ML-r2SCAN with HSE06 band edges gives a Li dopant on a Sr site (LiSr) in SrAl2Sb2O7 in R32, #155 (remark: further charges may be stable) an E(1−/0) - E_VBM of 1.17 eV.
ML-r2SCAN predicts that Sr2Zn2Sb2O in P63/mmc has a static relative permittivity of 17.6.
an ML model of a dielectric-dependent hybrid with spin–orbit coupling gives the junction between AgNbO3 and YInO3 grown on LaAlO3(001) (remark: this method failed a lab check) a valence band lineup (AgNbO3 measured from YInO3) of 0.86 eV.
ML-r2SCAN gives CaSc2Pt3 in I-42m, #121 a plasma energy of 4.36 eV.
ML-r2SCANh gives Sr3Pb2O7 in Cmc2_1, #36 a static relative permittivity of 18.9.
ML-r2SCAN with HSE06's shift gives amorphous Ge35In10Te55 (remark: a learned potential made the glass; this method failed a lab check) a predicted E_Tauc of 0.43 eV.
ML-r2SCAN predicts that the (111) MoPd8Pt2Rh12 surface in Pmm2, #25 has a WF of 4.88 eV.
ML-r2SCAN+rVV10 gives monolayer PdSe2 on Fe(110) an unrelaxed interfacial cleavage energy of 3.82 J/m^2.